# Neural-network predictions

amorphous La81Lu13Co6 oxide was studied in ML-r2SCAN meta-GGA (remark: a learned potential made the glass), where its static k value equals 24.6.
Within ML-r2SCAN meta-GGA, a-As–Sb–P (26 at.% As, 50 at.% Sb and 24 at.% P) (remark: a learned potential made the glass) is found to have a static k value of 34.1.
Within ML-r2SCAN meta-GGA, a-Pb0.71La0.2W0.09Ox (remark: a learned potential made the glass) is found to have a static k value of 20.1.
Within ML-r2SCAN meta-GGA, a-Hf0.43La0.36Nb0.21Ox (remark: a learned potential made the glass) is found to have a static k value of 21.9.
a-Al0.65Sr0.19Bi0.16Ox was studied in ML-r2SCAN meta-GGA (remark: a learned potential made the glass), where its static k value equals 11.2.
Within ML-r2SCAN meta-GGA, a-In0.7Ge0.24Zn0.06Ox (remark: a learned potential made the glass) is found to have a static k value of 14.3.
a-Ge0.39Zn0.38Sn0.23Ox was studied in ML-r2SCAN meta-GGA (remark: a learned potential made the glass), where its static k value equals 11.5.
Within ML-r2SCAN meta-GGA, a-HfZnOx (Hf:Zn = 93:7) (remark: a learned potential made the glass) is found to have a static k value of 19.1.
a-As–Sb–Se (11 at.% As, 30 at.% Sb and 59 at.% Se) was studied in ML-r2SCAN meta-GGA (remark: a learned potential made the glass), where its static k value equals 23.3.
Within ML-r2SCAN meta-GGA, a-Nb–Si–H (45 at.% Nb, 20 at.% Si and 35 at.% H, 1.862 g/cc) (remark: a learned potential made the glass) is found to have a static k value of 15.3.
Within ML-r2SCAN meta-GGA, amorphous Hf84Y16 oxynitride with 47% N (remark: a learned potential made the glass) is found to have a static k value of 23.8.
Within ML-r2SCAN meta-GGA, amorphous Si73Zr27 oxide (remark: a learned potential made the glass) is found to have a static k value of 6.35.